# Learned estimates of DFT results for possibly hypothetical materials

Calculations on Fe₃GaB(210) in Pm3̄m, #221 with ML-r2SCAN yield a work function of 4.53 eV. Calculations on P6/mmm LaZn5(11-21) on Fm-3m LaP(100) with ML-r2SCAN+rVV10 with HSE06 band edges (remark: this method failed a lab check) yield an n-type Schottky barrier of -0.44 eV. Calculations on TaRh₂Au in Pmmn, #59 with ML-r2SCAN yield an intraband plasma frequency of 3.62 eV. Calculations on cubic YN(100) covered by bcc Mo(100) with ML-r2SCAN+rVV10 with HSE06 band edges (remark: this method failed a lab check) yield an n-type Schottky barrier of -0.19 eV. With ML-r2SCAN+rVV10, we obtain for Ni₄Pt(100) in I4/m, #87 a work function of 4.69 eV. Calculations on amorphous Ga7Si11S61Se21 with ML-r2SCAN+D3 (remark: a learned potential made the glass) yield an energy of formation of -0.23 eV/atom. With ML-r2SCAN with HSE06 band edges, we obtain for substitutional Cl on the S site (ClS) in La₂SnS₅ in Pbam, #55 (in the growth that favours it most) (remark: further charges may be stable) a defect formation enthalpy with the Fermi energy at midgap of -0.21 eV. With ML-r2SCAN, we obtain for Hf₂BeMo₄Se₃ in I4mm, #107 a predicted energy gap of 0.00 eV.